Estimates, from a fitted model

# ML-estimated energy gap [electron volts]; ML-estimated Debye temperature θ_D [K]
Ca0.99Bi0.01O = 6.1 633
SrBr2O6 = 5.3 257
LiBi3(IO2)2 = 2.4 185
CdSe0.97S0.03 = 1.7 182
SrMgSnO4 = 4.5 498
Ga0.7Al0.3P = 2.4 457
Ca3.35Pr0.6402Dy0.0198Bi3 = 0.29 191
B3NaP2Se10 = 2.5 187
Cd0.7Zn0.3Ga2S4 (I-4) = 3.4 295
CaMg4.5Sr0.5Sb4 = 1.0 273
Na2Ga2P2S9 = 3.3 260
Tm6TiO12 = 3.6 422
Cd1.8Mg0.2SiSe4 = 2.4 202
Sr3FeBi2O9 = 1.4 350
Cd0.3Cu0.7O = 1.2 310
Sr3InCS4Br5 = 3.2 176
Tl2AlGaTe4 = 1.1 148
CaSnHgSe4 = 1.9 171
In2Fe(VO4)3 (P63/m) = 2.1 411
SmAsSe2O8 (Aem2) = 4.7 327
K2Er2Ti3O10 = 3.4 506
InGaHgS4 = 2.6 220
Sm3WO6Br0.1Cl2.9 (P63/m) = 3.6 341
ErEuAgO3 = 2.2 291